Approximate values from a learned model for possibly hypothetical materials (not simulated directly).

| compound | space group | theory | result |
|---|---|---|---|
| La5Y5P2C6 | No. 166 | ML-r²SCAN | mean linear CTE at 300 K 9 ppm/K |
| SrCrGe3 | No. 194 | ML-r²SCAN | mean linear CTE at 300 K 17 ppm/K |
| Sr7Ge4Rh5O24 | No. 5 | ML-r²SCAN | mean linear CTE at 300 K 8 ppm/K |
| ScTi4Se8 | No. 5 | ML-r2SCAN, quasi-harmonic to first order | r2SCAN-calculated average linear thermal expansivity at T = 300 K 12 ppm/K |
| Na2PtCuAl4Ge2 | No. 139 | ML-r2SCAN, quasi-harmonic to first order | r2SCAN-calculated average linear thermal expansivity at T = 300 K 18 ppm/K |
| Bi2Zr6O15 | No. 7 | ML-r²SCAN | mean linear CTE at 300 K 7 ppm/K |
| Bi4Se3 | No. 166 | ML-r2SCAN+rVV10, quasi-harmonic to first order | r2SCAN-calculated average linear thermal expansivity at T = 300 K 14 ppm/K |
| GaTi4N5 | No. 87 | ML-r2SCAN, quasi-harmonic to first order | r2SCAN-calculated average linear thermal expansivity at T = 300 K 9 ppm/K |
| Ti2GeSi3 | Pmma | ML-r2SCAN, quasi-harmonic to first order | r2SCAN-calculated average linear thermal expansivity at T = 300 K 10 ppm/K |
| Gd2Cr7N9 | No. 148 | ML-r2SCAN, quasi-harmonic to first order | r2SCAN-calculated average linear thermal expansivity at T = 300 K 6 ppm/K |
| CoNi4 | No. 166 | ML-r²SCAN | mean linear CTE at 300 K 11 ppm/K |
| CdNiO3 | No. 63 | ML-r2SCAN, quasi-harmonic to first order | r2SCAN-calculated average linear thermal expansivity at T = 300 K 8 ppm/K |
| AcHf2CoSiB | No. 123 | ML-r²SCAN | mean linear CTE at 300 K 7 ppm/K |
| BaO | No. 225 | ML-r2SCAN, quasi-harmonic to first order | r2SCAN-calculated average linear thermal expansivity at T = 300 K 16 ppm/K |
| Mg3Nb2O8 | No. 15 | ML-r2SCAN, quasi-harmonic to first order | r2SCAN-calculated average linear thermal expansivity at T = 300 K 8 ppm/K |
| Ca7V3N9 | No. 2 | ML-r²SCAN | mean linear CTE at 300 K 10 ppm/K |
| Ga3AlSb4 | Cm | ML-r2SCAN+rVV10 | mean linear CTE at 300 K 6 ppm/K |
| Yb5Si3 | I4/mcm | ML-r2SCAN, quasi-harmonic to first order | r2SCAN-calculated average linear thermal expansivity at T = 300 K 13 ppm/K |
| Sc6Ni5Ge | No. 65 | ML-r²SCAN | mean linear CTE at 300 K 13 ppm/K |
| Ga2TiO5 | Pnma | ML-r²SCAN | mean linear CTE at 300 K 6 ppm/K |
| MoTc | Pm-3m | ML-r2SCAN, quasi-harmonic to first order | r2SCAN-calculated average linear thermal expansivity at T = 300 K 6 ppm/K |
| LaOF | R-3m | ML-r2SCAN, quasi-harmonic to first order | r2SCAN-calculated average linear thermal expansivity at T = 300 K 12 ppm/K |
| TaVGaC | P63mc | ML-r²SCAN | mean linear CTE at 300 K 7 ppm/K |
| TiTeSe2O8 | No. 15 | ML-r2SCAN, quasi-harmonic to first order | r2SCAN-calculated average linear thermal expansivity at T = 300 K 14 ppm/K |